Machine-learning estimates for known or invented materials (not first-principles results).

At the ML-r²SCAN shifted to the HSE06 gap level, MnFe4Te4 (space group Pmm2) shows a birefringence at 589 nm of 0.93.
At the ML-r²SCAN+U shifted to the HSE06 gap level, NiAsO3 (space group P1) shows a birefringence at 589 nm of 0.080.
According to ML-r²SCAN shifted to the HSE06 gap, tellurium(VI) oxide (TeO$_3$) (space group P2$_1$/c) has a birefringence at 589 nm of 0.057.
According to ML-r²SCAN shifted to the HSE06 gap, RuYbZn$_2$O$_6$ (space group P2$_1$/c) has a birefringence at 589 nm of 0.158.